Machine-learning estimates, not calculations

{"formula": "monoclinic HfO2", "sg": "P21/c", "case": "P on Hf's site next to Ti on Hf's site", "xc": "surrogate HSE", "remark": "shallow levels aren't counted", "transition level ε(4-/2-) measured from the VBM [eV]": 5.25}
{"formula": "diamond cubic silicon", "case": "Liᵢ-Liᵢ associate", "xc": "surrogate HSE", "remark": "shallow levels aren't counted", "transition level ε(0/2+) measured from the VBM [eV]": 0.96}
{"formula": "rhombohedral perovskite lanthanum aluminate", "case": "Ta_{Al}-W_{Al} associate", "xc": "ML-predicted HSE", "remark": "shallow levels aren't counted", "transition level ε(2+/3+) measured from the VBM [eV]": 4.13}
{"formula": "α-quartz SiO2", "sg": "P3221", "case": "Ga on Si's site next to Sn on Si's site", "xc": "estimated HSE", "remark": "shallow levels aren't counted", "transition level ε(-/0) measured from the VBM [eV]": 1.58}
{"formula": "wurtzite AlN", "sg": "P63mc", "case": "Nb on Al's site next to interstitial N", "xc": "surrogate HSE", "remark": "shallow levels aren't counted", "transition level ε(-/0) measured from the VBM [eV]": 3.79}
{"formula": "corundum (alumina)", "case": "Mg_{Al}-Sc_{Al} associate", "xc": "ML-HSE", "remark": "shallow levels aren't counted", "transition level ε(0/+) measured from the VBM [eV]": 0.34}
{"formula": "monoclinic ZrO2", "sg": "P21/c", "case": "Re on Zr's site next to Ti on Zr's site", "xc": "surrogate HSE", "remark": "shallow levels aren't counted", "transition level ε(2-/-) measured from the VBM [eV]": 4.89}
{"formula": "HfZrO4", "sg": "Pc", "case": "Ca on Zr's site next to N on O's site, an ordered alloy", "xc": "surrogate HSE", "remark": "shallow levels aren't counted", "transition level ε(0/+) measured from the VBM [eV]": 2.16}
{"formula": "diamond (carbon)", "case": "Cuᵢ-Oᵢ associate", "xc": "ML-estimated HSE", "remark": "shallow levels aren't counted", "transition level ε(-/+) measured from the VBM [eV]": 2.83}
{"formula": "3C-SiC", "sg": "F-43m", "case": "vanadium (V, which isn't a vacancy) on C's site next to interstitial Cr", "xc": "ML-estimated HSE", "remark": "shallow levels aren't counted", "transition level ε(+/2+) measured from the VBM [eV]": 1.05}
{"formula": "hexagonal boron nitride", "case": "Mg_{B}-Coᵢ associate", "xc": "ML-HSE", "remark": "shallow levels aren't counted", "transition level ε(+/2+) measured from the VBM [eV]": 0.38}
{"formula": "beta-silicon nitride", "case": "C_{Si}-Na_{Si} associate", "xc": "ML-predicted HSE", "remark": "shallow levels aren't counted", "transition level ε(0/+) measured from the VBM [eV]": 0.64}